{"formula": "Im-3m Mo(110) on I4/mmm MoSi2(101), fit 3", "xc": "ML-r²SCAN+rVV10", "remark": "this method failed a lab check", "W_sep [J m⁻²]": 4.58}
{"formula": "Cu (110) on a SrMg2As2 (0001) substrate", "xc": "ML-r²SCAN+rVV10", "remark": "this method failed a lab check", "W_sep [J m⁻²]": 1.70}
{"formula": "ZnV2O6 (10-1) on a CaO (100) substrate, lattice match 2", "xc": "ML-r²SCAN+rVV10", "remark": "this method failed a lab check", "W_sep [J m⁻²]": 0.68}
{"formula": "SrNb2O6 (010) on a TiS2 (0001) substrate", "xc": "ML-r²SCAN+rVV10", "remark": "this method failed a lab check", "W_sep [J m⁻²]": 0.34}
{"formula": "R-3 Ba2BiSbO6(01-12) on Fm-3m SrO(100)", "xc": "ML-r²SCAN+rVV10", "remark": "this method failed a lab check", "W_sep [J m⁻²]": 0.68}
{"formula": "AlN (10-10) on a MoSe2 (0001) substrate", "xc": "ML-r²SCAN+rVV10", "remark": "this method failed a lab check", "W_sep [J m⁻²]": 0.50}
{"formula": "SrBi2Ta2O9 (110) on a Sr3Ti2O7 (001) substrate", "xc": "ML-r²SCAN+rVV10", "remark": "this method failed a lab check", "W_sep [J m⁻²]": 1.18}
{"formula": "AlF3 (10-11) on a La3TaO7 (001) substrate", "xc": "ML-r²SCAN+rVV10", "remark": "this method failed a lab check", "W_sep [J m⁻²]": 1.66}
{"formula": "CaCd2As2 (0001) on a SrO (100) substrate, lattice match 2", "xc": "ML-r²SCAN+rVV10", "remark": "this method failed a lab check", "W_sep [J m⁻²]": 0.69}
{"formula": "Nd2O2Se (0001) on a BaCO3 (100) substrate", "xc": "ML-r²SCAN+rVV10", "remark": "this method failed a lab check", "W_sep [J m⁻²]": 0.79}
{"formula": "CoSi2 (110) on a GaAs (110) substrate", "xc": "ML-r²SCAN+rVV10", "remark": "this method failed a lab check", "W_sep [J m⁻²]": 1.87}
{"formula": "AlPO4 (10-10) on a GaPO4 (10-12) substrate, lattice match 2", "xc": "ML-r²SCAN+rVV10", "remark": "this method failed a lab check", "W_sep [J m⁻²]": 1.77}